Surrogate-model predictions

Task: estimate the ML-predicted HSE06 result for Ga on Al's site next to Sn on Al's site in alpha-Al2O3 (R-3c).
Answer: E_bind (Ga_{Al}^0 + Sn_{Al}^1+ → (Ga_{Al}–Sn_{Al})^1+, energy cost of separating the pair) 0.03 eV

Task: estimate the estimated HSE06 result for a vacancy of C next to interstitial F in 4H-SiC (P63mc).
Answer: E_bind (EF at midgap, energy cost of separating the pair) 2.82 eV